Estimated by a model fitted to DFT

monoclinic HfO2 (P21/c), N on O's site next to a vacancy of O by ML-estimated HSE06 → Eb (N_O (q = -1) + V_O (q = 0) → (N_O–V_O) (q = -1), energy released on pairing) 0.08 eV
α-Al2O3 (R-3c), Y on Al's site next to interstitial Ni by surrogate HSE06 (remark: shallow levels aren't counted) → (2+/+) thermodynamic transition level above the valence band edge 2.89 eV